{"formula": "SrAl₂AuGe", "sg": "I4mm, #107", "xc": "ML-r2SCAN meta-GGA", "shear modulus [GPa]": 46.2}
{"formula": "AuY₃O₆", "sg": "Pbca, #61", "xc": "ML-r2SCAN meta-GGA", "shear modulus [GPa]": 62}
{"formula": "La₉Nb₂Co₆Ge₂₁", "sg": "Cmc2₁, #36", "xc": "ML-r2SCAN meta-GGA", "shear modulus [GPa]": 54}
{"formula": "HfCo2GeSb2", "sg": "P-4m2", "xc": "ML-r²SCAN+rVV10", "shear modulus [GPa]": 79}
{"formula": "Ba₂Pd₅Ga₄", "sg": "Fmmm, #69", "xc": "ML-r2SCAN meta-GGA", "shear modulus [GPa]": 29.3}
{"formula": "Pd₂Al", "sg": "Pnma, #62", "xc": "ML-r2SCAN meta-GGA", "shear modulus [GPa]": 53}
{"formula": "HoOBr", "sg": "P4/nmm, #129", "xc": "ML-r2SCAN meta-GGA", "shear modulus [GPa]": 23.1}
{"formula": "Lu₆CdSnO₁₂", "sg": "R3, #146", "xc": "ML-r2SCAN meta-GGA", "shear modulus [GPa]": 68}
{"formula": "Mg₂Au₅Al", "sg": "Pbam, #55", "xc": "ML-r2SCAN meta-GGA", "shear modulus [GPa]": 28.4}
{"formula": "RbCO₂I₄", "sg": "C2/c, #15", "xc": "ML-r²SCAN+rVV10", "shear modulus [GPa]": 5.0}
{"formula": "Y₂Ag₃BiS₆", "sg": "C2/m, #12", "xc": "ML-r2SCAN meta-GGA", "shear modulus [GPa]": 17.0}
{"formula": "Ni3SnO5", "sg": "P3", "xc": "ML-r²SCAN+U", "shear modulus [GPa]": 84}